Approximate values: calculated results with some random noise added.

For phosphorus in place of germanium at site 11, coordinated to 6 Ti and 2 Si, inside the amorphous Ti0.50(Si,Ge)0.50 layer contacting the Si0.5Ge0.5 substrate (sample 10), approximate r2SCAN (Ansatz, on VASP's structure) gives the bulk-to-site segregation energy as about -1.50 eV.
Approximate HSE06 hybrid DFT puts the E_b for neutral pair from neutral constituents (isolated defects minus complex) for the N_O-Mg_Hf associate in ferroelectric orthorhombic HfO2 (remark: the host may rearrange around Mg_Hf–N_O(0); the host may rearrange around Mg_Hf(0)) at 2.68 eV.
Turning to an YOBr/MoSi2N4 van der Waals heterostructure (remark: this method failed a lab check: barrier for holes), the approximate r2SCAN+rVV10 with HSE06 band edges ΔE_v (MoSi2N4 relative to YOBr) amounts to about 1.6 eV.
According to approximate HSE06 hybrid DFT, the highest transition-state energy among solute hops for As migration by the vacancy mechanism in Si (Fd-3m, diamond-cubic, on Si's site, paired with a vacancy of Si, charge 0, unpaired electrons: 1) equals 1.9 eV.
For a system consisting of Al-doped a-Ni0.50Ge0.50/Ge contact sample 3 (dopant on Ge site 4, layer 1, coordination: 2 Ni + 2 Ge), the approximate HSE06 with spin–orbit coupling bulk-to-site segregation energy is about -0.62 eV.
Our approximate HSE06 with spin–orbit coupling estimate of the electron barrier height shift for the gallium dopant replacing silicon at site 1 of atomic plane 4 (coordinated by 4 Si) at the interface between silicon and amorphous Ti0.50Si0.50, sample 14 is about 0.54 eV.
We report the approximate HSE06 with spin–orbit coupling electron barrier height shift for the Ge-site As impurity in the amorphous overlayer of Ti0.33(Si,Ge)0.67/Si0.5Ge0.5 contact sample #4 (site #5, neighbors Ti ×3, Ge ×2, Si ×1) as about -0.16 eV.
The table lists the approximate r2SCAN meta-GGA upper limit of the migration energy for three-dimensional diffusion for Cr_i diffusion in 4H-SiC (net charge 0) (remark: At the highest saddle the closed shell isn't the lowest electronic state; If the spin changes on the way, to 2 unpaired electrons, the barrier in r2SCAN in the smaller cell could be as low as 3.01 eV; If the spin changes on the way, to 4 unpaired electrons, the barrier in r2SCAN could be as low as 2.60 eV; If the spin changes on the way, to 4 unpaired electrons, the barrier in HSE06 could be as low as 2.50 eV) as about 4.5 eV.
The approximate r2SCAN (VASP, relaxed) bulk-to-site segregation energy for substitutional Ga on Si site 1 (2 Ge and 2 Si neighbors) in layer 4 of the a-Ti0.50(Si,Ge)0.50/Si0.5Ge0.5 interface (sample 14) is about -0.4 eV.
With approximate r2SCAN (VASP, relaxed, force limit: 0.015, spin orbit: False), the electron barrier height shift for Si0.5Ge0.5 contacted by amorphous Ti0.50(Si,Ge)0.50 (sample 2) with Sb in place of Ge at site 3 of plane 5 (neighboring atoms: 2 Ge, 2 Si) is -0.74 eV.
The approximate HSE06 with spin–orbit coupling value of the ΔE_v (In0.0625Ga0.9375Sb relative to AlSb) for In0.0625Ga0.9375Sb/AlSb on InAs(001) is 0.47 eV.
For the E_seg (from bulk Si) for Sn in place of Ge or Si at the interface of Si0.5Ge0.5 on Si(110) (0.6×10¹⁴ per cm²) (remark: the alloy is an ordered stand-in), the approximate r2SCAN meta-GGA value is about 0.0 eV.
In this work, the metastable ε(-/2-) − E_v for the Y_Hf-N_O associate in polar orthorhombic HfO2 (Pca2_1) at the approximate HSE06 hybrid DFT level is 2.3 eV.
Approximate HSE06 hybrid DFT puts the metastable E_c − ε(3+/2+) for C on O's site next to Ge on Al's site in alpha-Al2O3 (R-3c) (remark: C_O–Ge_Al(+3) has rearranged away from the named sites) at about 5.64 eV.
The entry for the Sn0.125Si0.875/Ge0.5625Si0.4375 heterojunction on Si(001) records the approximate HSE06 with spin–orbit coupling ΔE_v (Si0.875Sn0.125 relative to Si0.4375Ge0.5625) as about 0.16 eV.
In this work, the relative energy of the most stable configuration found at 3.74 Å separation (q = +3, closest pair set to zero) for C on Ga's site next to F on N's site in wurtzite GaN (P63mc) at the approximate r2SCAN meta-GGA level is 1.9 eV.
